Approximate values: calculated results with some random noise added.

If you need the migration barrier in all three dimensions for Mo diffusing interstitially in anatase TiO2 (I4_1/amd, 6+ charge state), approximate r2SCAN meta-GGA gives 2.4 eV.
Within the approximate r2SCAN meta-GGA approximation, the migration barrier in the (0 0 1) plane for Na diffusing interstitially in corundum Al2O3 (R-3c, 1+ charge state) takes the value 2.64 eV.
When Au diffusing interstitially in cuprite Cu2O (Pn-3m, 1+ charge state) (remark: The lowest form's or the saddle's largest moves, in the smaller cell and then in HSE06, add up to over 0.8 Å, so HSE06's value is less sure) is treated with approximate r2SCAN meta-GGA, the migration barrier in all three dimensions is 0.46 eV.
If you need the migration barrier in the (0 0 1) plane for F migration by the vacancy mechanism in ZrO2 (P42/nmc, tetragonal, on O's site, paired with a vacancy of O, charge +3) (remark: The guest and the vacancy have formal charges of one sign, so they may repel, and be kept together only by the definition), approximate r2SCAN meta-GGA gives about 0.5 eV.
In approximate HSE06 hybrid DFT, the migration barrier in all three dimensions associated with Fe diffusing interstitially in bixbyite Y2O3 (Ia-3, neutral charge state, unpaired electrons: 2) is 1.2 eV.
Note that the approximate HSE06 hybrid DFT migration barrier in all three dimensions for Al diffusing interstitially in diamond-cubic C (Fd-3m, 1+ charge state) is 0.9 eV.
For Ni diffusing interstitially in AlN (neutral charge state), the migration barrier in the (0 0 1) plane expected from approximate r2SCAN meta-GGA is about 1.02 eV.
Note on Pd diffusing interstitially in rhombohedral YOF (R-3m, 2+ charge state) (remark: In r2SCAN the search met a form with two or more host atoms on other elements' sites, 2.6 eV under the path's top; The r2SCAN search in 96 sites also met a path whose top is at only about 2.2 eV): migration barrier in the (0 0 1) plane with approximate r2SCAN meta-GGA is about 2.64 eV.
For the migration barrier in all three dimensions of Pt diffusing interstitially in bixbyite Y2O3 (Ia-3, 2+ charge state), approximate r2SCAN meta-GGA yields 1.5 eV.
Based on approximate r2SCAN meta-GGA, the migration barrier in all three dimensions for Ru diffusing interstitially in rhombohedral LiTaO3 (R3c, 2+ charge state) is estimated at about 3.1 eV.
The approximate HSE06 hybrid DFT value of the migration barrier Em in the [0 0 1] direction for Ni diffusing interstitially in zircon-type HfSiO4 (I4_1/amd, 2+ charge state, unpaired electrons: 2) is 0.49 eV.
The predicted migration barrier Em in the [0 0 1] direction for P diffusing interstitially in rutile TiO2 (P4_2/mnm, 5+ charge state) (remark: In r2SCAN a form with the displaced host atom further from the guest, or the host further rearranged, lies up to 0.5 eV below the lowest compact form), using approximate HSE06 hybrid DFT, is about 0.44 eV.
The approximate HSE06 hybrid DFT value of the migration barrier in the (0 0 1) plane for F migration by the interstitial mechanism in SiC (P63mc, 4H, charge +1) is 1.73 eV.
This section concerns diffusion of Ti-site Co via Ti vacancies in C54 TiSi2 (Fddd) (remark: The search reached its limit of time before it had tried every likely hop, so a lower path is likelier than usual), whose migration barrier Em in the [1 -1 0] direction in approximate r2SCAN meta-GGA is 3.9 eV.
Question: For Zn diffusing interstitially in tetragonal SnO (P4/nmm, 2+ charge state), what is the migration barrier in the (0 0 1) plane in approximate HSE06 hybrid DFT? Answer: 0.7 eV.
Question: For Al migration by the vacancy mechanism in Au (Fm-3m, fcc, on Au's site, paired with a vacancy of Au), what is the migration barrier in all three dimensions in approximate r2SCAN meta-GGA? Answer: about 0.1 eV.
